Machine-learning estimates, not calculations

formula	space group	system	method	result
polar orthorhombic HfO2	-	Ti-on-Hf substitution paired with the Ta-on-Hf substitution at nearest-neighbour distance	estimated HSE06	complex binding energy for total charge -5 -0.55 eV
wurtzite GaN	P63mc	In on Ga's site next to Te on N's site	estimated HSE06	binding energy of the +2 complex -0.04 eV
4H-SiC	-	chromium atom at an interstitial site paired with a potassium atom at an interstitial site	ML-HSE06	fixed-charge binding energy for Cr_i(0) + K_i(+1) → Cr_i–K_i(+1) 0.53 eV
silicon	-	one Na atom in an interstitial position with the Pd_Si substitutional defect as its nearest neighbour	estimated HSE06	association energy for Pd_Si(0) + Na_i(+1) → Pd_Si–Na_i(+1) 0.24 eV
theta-Al2O3	-	C on O's site next to interstitial H	ML-estimated HSE06	defect-pair binding energy for C_O(-2) + H_i(-1) → C_O–H_i(-3) -0.75 eV